Learned estimates of DFT results for possibly hypothetical materials.

melt-quenched amorphous Zn0.55Ga0.27Sn0.18O1.315 by ML-r2SCAN+rVV10 (remark: a learned potential made the glass) → average cation CN 4.64
amorphous La92Si8 oxynitride with 25% N by ML-r2SCAN+rVV10 (remark: a learned potential made the glass) → average cation CN 5.83
amorphous Zr50La27Si23 oxide by ML-r2SCAN+rVV10 (remark: a learned potential made the glass) → average cation CN 6.07
melt-quenched amorphous Si0.81Zr0.12B0.07O1.96 by ML-r2SCAN+rVV10 (remark: a learned potential made the glass) → average cation CN 4.05
melt-quenched amorphous Si0.79In0.21O1.9 by ML-r2SCAN+rVV10 (remark: a learned potential made the glass) → average cation CN 4.21
melt-quenched amorphous In0.85Sn0.12Ga0.03Ox by ML-r2SCAN+rVV10 (remark: a learned potential made the glass) → average cation CN 5.65
amorphous Si48Cu43Ca9 oxide by ML-r2SCAN+rVV10 (remark: a learned potential made the glass) → average cation CN 4.35
melt-quenched amorphous Hf0.5Al0.35Mg0.15O1.675 by ML-r2SCAN+rVV10 (remark: a learned potential made the glass) → average cation CN 5.55
melt-quenched amorphous Zr0.53Y0.3Al0.17O1.765 by ML-r2SCAN+rVV10 (remark: a learned potential made the glass) → average cation CN 6.18
amorphous Al75Mg16K9 oxide by ML-r2SCAN+rVV10 (remark: a learned potential made the glass) → average cation CN 4.75
melt-quenched amorphous Ba0.45B0.39Si0.16O1.355 by ML-r2SCAN+rVV10 (remark: a learned potential made the glass) → average cation CN 5.36
amorphous Hf32Zr29Y23Al16 oxide by ML-r2SCAN+rVV10 (remark: a learned potential made the glass) → average cation CN 6.19